{"compound": "Mg2BeSeS2", "space_group": "Cmc2_1, No. 36", "system": "H(i) center", "method": "an ML model of the study of a defect (r²SCAN+rVV10, against HSE06's band edges)", "remark": "further charges may be stable", "ΔH_f of the defect at E_F = E_VBM + E_g/2 in its most favorable growth limit [eV]": 1.93}
{"compound": "Cd2OSe", "space_group": "I-42d", "system": "Al on Cd's site, in the growth that favours it most", "method": "ML-r²SCAN with HSE06 band edges", "remark": "further charges may be stable", "formation energy with the Fermi level at midgap [eV]": 0.41}
{"compound": "HfSnSi2O7", "space_group": "C2, No. 5", "system": "Cr(Sn) center, at the defect's most favorable μ limit", "method": "ML-r²SCAN with HSE06 band edges", "remark": "further charges may be stable", "formation energy with the Fermi level at midgap [eV]": 1.05}
{"compound": "MgHg2S3", "space_group": "Imm2, No. 44", "system": "Li(Hg) center, at the defect's most favorable μ limit", "method": "ML-r²SCAN+rVV10 with HSE06 band edges", "remark": "further charges may be stable", "formation energy with the Fermi level at midgap [eV]": 0.34}
{"compound": "RbBiMo2O8 (rubidium bismuth molybdate)", "space_group": "Pbcn, No. 60", "system": "O(i) center, at the defect's most favorable μ limit", "method": "ML-r²SCAN with HSE06 band edges", "remark": "further charges may be stable", "formation energy with the Fermi level at midgap [eV]": 2.04}
{"compound": "Ba2GdTaO6", "space_group": "P21/c", "system": "Ba vacancy, in the growth that favours it most", "method": "ML-r²SCAN with HSE06 band edges", "remark": "further charges may be stable", "formation energy with the Fermi level at midgap [eV]": 0.03}
{"compound": "Sr3BiN", "space_group": "Pm-3m, No. 221", "system": "Te(Bi) center, at the defect's most favorable μ limit", "method": "ML-r²SCAN+rVV10 with HSE06 band edges", "remark": "further charges may be stable", "formation energy with the Fermi level at midgap [eV]": -0.39}
{"compound": "In3GaSb4", "space_group": "P-43m", "system": "interstitial H", "method": "an ML model of the study of a defect (r²SCAN+rVV10, against HSE06's band edges)", "remark": "further charges may be stable", "ΔH_f of the defect at E_F = E_VBM + E_g/2 in its most favorable growth limit [eV]": 1.73}
{"compound": "K2AgSb", "space_group": "Cmcm, No. 63", "system": "Ge(Sb) center, at the defect's most favorable μ limit", "method": "ML-r²SCAN+rVV10 with HSE06 band edges", "remark": "further charges may be stable", "formation energy with the Fermi level at midgap [eV]": 0.78}
{"compound": "Mg2Co3AlS8", "space_group": "R-3m", "system": "Mg on S's site, in the growth that favours it most", "method": "ML-r²SCAN+rVV10 with HSE06 band edges", "remark": "further charges may be stable", "formation energy with the Fermi level at midgap [eV]": 3.22}
{"compound": "AsSbS3", "space_group": "P2/m, No. 10", "system": "v(As) center, at the defect's most favorable μ limit", "method": "ML-r²SCAN+rVV10 with HSE06 band edges", "remark": "further charges may be stable", "formation energy with the Fermi level at midgap [eV]": 0.71}
{"compound": "Ba3ZnTa2O9 (barium zinc tantalate)", "space_group": "P-3m1, No. 164", "system": "v(O) center, at the defect's most favorable μ limit", "method": "ML-r²SCAN with HSE06 band edges", "remark": "further charges may be stable", "formation energy with the Fermi level at midgap [eV]": -0.23}